Calculated results with some random noise added

Formula, Space group, System, Method, (-/+) defect level above the top of the valence band [eV]
monoclinic HfO2, P21/c, Si on Hf's site next to interstitial N, approximate HSE06, 2.34